Estimated by a model fitted to DFT

baddeleyite-type HfO₂, Br–vacancy defect pair (Br_O–V_O) by surrogate HSE (remark: shallow levels aren't counted) → (−1/−2) thermodynamic transition level above the valence band edge 5.49 eV